Surrogate-model predictions

Calculations on a complex of a Re atom occupying a Si lattice site and a C interstitial defect (Re_Si–Cᵢ) in α-quartz SiO₂ in P3₂21, trigonal with ML-predicted HSE yield a binding energy (positive if they attract) (Re_Si(+1) + C_i(+1) → Re_Si–C_i(+2)) of 0.15 eV.

With surrogate HSE, we obtain for a complex of a K interstitial defect and the O self-interstitial (Kᵢ–Oᵢ) in m-HfO₂ a binding energy (positive if they attract) (K_i(+1) + O_i(+1) → K_i–O_i(+2)) of 0 eV.